Machine-learning estimates, not calculations

Compound, Method, Remark, Ideal work of separation [J/m2]
trigonal IrGe4 (0001) covered by cubic CoSi (111), estimated r2SCAN+rVV10, -, 3.79
rhombohedral IrF3 (01-12) covered by orthorhombic AlInN2 (010) [wurtzite (10-10)], estimated r2SCAN+rVV10, -, 1.7
P63/mmc K3P(10-10) on P-3m1 HfSe2(0001), estimated r2SCAN+rVV10, -, 0.54
cubic KCl (100) covered by cubic MgO (100), estimated r2SCAN+rVV10, -, 0.27
tetragonal SnO2 (101) covered by orthorhombic LaFeO3 (110), estimated r2SCAN+rVV10, -, 2.05
cubic HoS (100) covered by orthorhombic Ru2Si (100), estimated r2SCAN+rVV10, -, 2.83
cubic ThNiSn (100) covered by cubic NbO (100), estimated r2SCAN+rVV10, this method failed a lab check: work of separation, 2.58
Cmcm NiB(110) on I41md NbAs(103), estimated r2SCAN+rVV10, -, 2.59
hexagonal Tm (10-11) covered by cubic Th (111), estimated r2SCAN+rVV10, -, 2.29
Fm-3m NdTe(100) on P4/mcc NbTe4(110), estimated r2SCAN+rVV10, -, 0.88
cubic LaS (100) covered by cubic PrB6 (111), estimated r2SCAN+rVV10, -, 1.21
R3m BaTiO3(11-20) on Cmcm Sr3Sn2O7(100), estimated r2SCAN+rVV10, -, 0.7
cubic Fe4N (111) covered by cubic Pb (111), estimated r2SCAN+rVV10, -, 2.3
cubic Ir (110) covered by cubic Mo3Ga (100), estimated r2SCAN+rVV10, -, 5.76
cubic PdAs2 (100) covered by cubic Pd (100), estimated r2SCAN+rVV10, -, 3.14
Pm-3m RuAl(100) on Pnma SrSnO3(010), estimated r2SCAN+rVV10, this method failed a lab check: work of separation, 3.09
hexagonal TaGe2 (0001) covered by cubic LaNi2 (111), estimated r2SCAN+rVV10, -, 2.71
rhombohedral Sb2Te3 (0001) covered by tetragonal HfO2 (001), estimated r2SCAN+rVV10, -, 0.37
orthorhombic BaCu4S3 (010) covered by cubic Ca (111), estimated r2SCAN+rVV10, this method failed a lab check: work of separation, 1.82
cubic PrMg2 (111) covered by orthorhombic TiB (001), estimated r2SCAN+rVV10, -, 3.13
P31c Ge3N4(10-10) on Pnma LaRhO3(001), estimated r2SCAN+rVV10, -, 2.22
cubic MgAg (110) covered by orthorhombic TiGe2 (111), estimated r2SCAN+rVV10, -, 1.62
hexagonal MnTe (0001) covered by cubic Nb (110), estimated r2SCAN+rVV10, this method failed a lab check: work of separation, 1.87
cubic Ge (110) covered by rhombohedral PdCoO2 (01-12), estimated r2SCAN+rVV10, this method failed a lab check: work of separation, 1.63